Surrogate-model predictions

C54-structured TiSi2(001)/CuPd(110) interface | ML-estimated r²SCAN+rVV10 (remark: this method has passed no lab check, and failed one on pairs that react) | ideal work of separation 3.77 J/m²
Ta2O5(100)/Sc(0001) interface | ML-estimated r²SCAN+rVV10 (remark: this method failed a lab check: a work of adhesion's change between two substrates) | ideal work of separation 3.16 J/m²
Fm-3m DyH2(111) on P63/mmc Na3P(0001) | ML-estimated r²SCAN+rVV10 (remark: this method failed a lab check: work of separation) | ideal work of separation 0.62 J/m²
KI(110) (Fm-3m) with a Ta4AlC3(0001) (P63/mmc) overlayer | ML-estimated r²SCAN+rVV10 (remark: this method failed a lab check: work of separation) | ideal work of separation 0.5 J/m²
SiO2(10-11) (P3221) with a Mo3Si(110) (Pm-3n) overlayer | ML-estimated r²SCAN+rVV10 (remark: this method failed a lab check: work of separation) | ideal work of separation 3.21 J/m²
P6/mmm VB2(10-11) on Cmcm YGe(001) | ML-estimated r²SCAN+rVV10 | ideal work of separation 2.51 J/m²
CaWO4(001) (I41/a) with a MnIr(112) (P4/mmm) overlayer | ML-estimated r²SCAN+rVV10 (remark: this method failed a lab check: work of separation) | ideal work of separation 1.05 J/m²
Tc(10-11) (P63/mmc) with a ThN(100) (Fm-3m) overlayer | ML-estimated r²SCAN+rVV10 | ideal work of separation 3.33 J/m²
Pm-3m MgPd(111) on P63/mmc V2GaC(0001) | ML-estimated r²SCAN+rVV10 | ideal work of separation 3.61 J/m²
PbTe(100) (Fm-3m) with an ErAs(100) (Fm-3m) overlayer | ML-estimated r²SCAN+rVV10 (remark: this method failed a lab check: work of separation) | ideal work of separation 0.62 J/m²
TiN(001)/Ti(0001) interface | ML-estimated r²SCAN+rVV10 (remark: this method has passed no lab check, and failed one on pairs that react) | ideal work of separation 3.16 J/m²
Ca2Ge(001) (Pnma) with a V2C(110) (Pbcn) overlayer | ML-estimated r²SCAN+rVV10 (remark: this method failed a lab check: work of separation) | ideal work of separation 2.35 J/m²
Zn(0001) (P63/mmc) with a Nb4AlC3(0001) (P63/mmc) overlayer | ML-estimated r²SCAN+rVV10 | ideal work of separation 3.22 J/m²
Fm-3m Pt(100) on Pm-3m ScPd3(110) | ML-estimated r²SCAN+rVV10 | ideal work of separation 4.36 J/m²
LaPt2(111) (Fd-3m) with a Be(10-11) (P63/mmc) overlayer | ML-estimated r²SCAN+rVV10 | ideal work of separation 2.91 J/m²
C(110) (Fd-3m) with a NdSb(100) (Fm-3m) overlayer | ML-estimated r²SCAN+rVV10 (remark: this method failed a lab check: work of separation) | ideal work of separation 2.33 J/m²
Cmcm HfSi2(010) on I4/m Ti5Te4(110) | ML-estimated r²SCAN+rVV10 | ideal work of separation 1.79 J/m²
Ba2ZnN2(101) (I4/mmm) with a NbSe3(001) (P21/m) overlayer | ML-estimated r²SCAN+rVV10 (remark: this method failed a lab check: work of separation) | ideal work of separation 0.68 J/m²
CaSe(100) (Fm-3m) with a VFeSb(110) (F-43m) overlayer | ML-estimated r²SCAN+rVV10 | ideal work of separation 0.87 J/m²
YbSi2(11-21) (P6/mmm) with an YGe(111) (Cmcm) overlayer | ML-estimated r²SCAN+rVV10 | ideal work of separation 2.17 J/m²
Zr(10-11) (P63/mmc) with a ThN(110) (Fm-3m) overlayer | ML-estimated r²SCAN+rVV10 | ideal work of separation 2.86 J/m²
La(111) (Fm-3m) with an YAg(111) (Pm-3m) overlayer | ML-estimated r²SCAN+rVV10 | ideal work of separation 1.93 J/m²
MgCl2(0001) (P-3m1) with a NdHg(100) (Pm-3m) overlayer | ML-estimated r²SCAN+rVV10 (remark: this method failed a lab check: work of separation) | ideal work of separation 0.26 J/m²
Im-3m Ta(110) on Fm-3m Na2S(110) | ML-estimated r²SCAN+rVV10 (remark: this method failed a lab check: work of separation) | ideal work of separation 1.28 J/m²